formula & space group & system & theory & remark & result \\
\hline
TmInGaF9 & Fm-3m & (111) surface, from the bulk band edges & ML-r2SCAN & 4f levels left out & ionization energy 10.60 eV \\
a-Co0.54Fe0.29B0.09Nb0.08 & - & - & ML-r2SCAN & a learned potential made the glass & mass density (ρ) 8.29 g/cm^3 \\
GaAs0.0625Sb0.9375/Zn0.1875Cd0.8125Se on InP(001) & - & - & ML-HSE06 + spin-orbit coupling & this method failed a lab check & Ev(GaAs0.0625Sb0.9375) - Ev(Zn0.1875Cd0.8125Se) 1.56 eV \\
Cu1 Pr4 S3 & R-3m & - & ML-r2SCAN & - & formation energy from the elements -1.73 eV atom⁻¹ \\